To the reader: each result here is what a machine-learned model estimates the named functional would give, not a calculation or measurement. Some random noise has been added.

The pair binding energy for neutral defects (> 0 is attractive) for Bi_As-Ti_i in B3 AlAs, according to ML-estimated HSE06, is 0.4 eV.
ML-estimated HSE06 puts the binding energy for neutral pair from neutral constituents (> 0 is attractive) for Pt_i-W_Ge in α-quartz GeO2 (#152) at 4.1 eV.
When the Ti5Sn3 (relaxed from COD 1541129)/Si(111) heterointerface hosting a single antimony atom replacing Si (remark: an idealized interface) is treated with ML-estimated r²SCAN, the minimum segregation energy (interface minus semiconductor interior, at the most favourable site) is about -0.99 eV.
When the As_Si substitutional defect at the interface of Si(001) with an overlayer of Al (fcc) (remark: an idealized interface) is treated with ML-estimated r²SCAN, the best-site segregation energy is -1.2 eV.
With the ML-estimated r²SCAN functional, the minimum segregation energy (interface minus semiconductor interior, at the most favourable site) for bismuth at a site normally held by Si in the interfacial region of Al (fcc)/SiGe(001) (remark: an idealized interface) works out to -0.7 eV.
The value we adopt for the ML-estimated r²SCAN segregation energy (minimum dopant energy over interface sites minus its energy within the semiconductor) of a single gallium atom replacing Si placed at the Ru2Si-on-SiGe(110) interface (remark: an idealized interface) is -1.28 eV.
For a system consisting of a vacancy of O next to Mo on Ti's site in rutile TiO2 (P42/mnm), the ML-estimated HSE06 E_bind for neutral pair from neutral constituents (energy cost of separating the pair) is 1.1 eV.
Our ML-estimated HSE06 estimate of the binding energy (isolated defects minus complex) for neutral pair from neutral constituents for the Hf interstitial paired with S replacing O in quartz (SiO₂) (P3₂21) is 0.3 eV.
Within ML-estimated HSE06, the binding energy (positive if they attract) (between neutral defects) for interstitial Pt next to interstitial Ru in zinc-blende GaSb (F-43m) comes to 0.5 eV.
Within ML-estimated r²SCAN, the segregation energy (final minus initial energy as the dopant leaves the semiconductor interior for the best interface site) for one gold atom in an interstitial position at the interface between Er2Pt and Si(001) (remark: an idealized interface) comes to about -3.70 eV.
The ML-estimated r²SCAN prediction for the separation energy per unit area (after relaxation, impurity kept on the side that minimizes the energy) of the NiAl(110)-on-ReB2(10-10) interface carrying 6.9 fluorine atoms per square nanometre (remark: not checked against measurements) is 0.9 J/m^2.
Method: ML-estimated HSE06; property: binding energy (positive if they attract) (between neutral defects); structure: Te on S's site next to interstitial Hf in 2H-MoS2 (P63/mmc); value: about -0.1 eV.
The table lists the ML-estimated HSE06 binding energy of the complex for neutral defects (isolated defects minus complex) for P on O's site next to Zr on Sn's site in rutile SnO2 (P42/mnm) as about -0.5 eV.
The segregation energy (best interface site versus semiconductor bulk, negative values favour pile-up) that ML-estimated r²SCAN assigns to an interstitial molybdenum atom at the buried interface of Er5Si3-covered Ge(111) (remark: an idealized interface) is about -3.2 eV.
For the binding energy (neutral defects, positive means attraction) for Na on Si's site next to interstitial Na in diamond cubic Si (Fd-3m), the ML-estimated HSE06 value is 2.4 eV.
[ML-estimated HSE06] The pair binding energy for neutral defects (positive means attraction) for Ag on C's site next to interstitial Co in C (Fd-3m) is 4.52 eV.
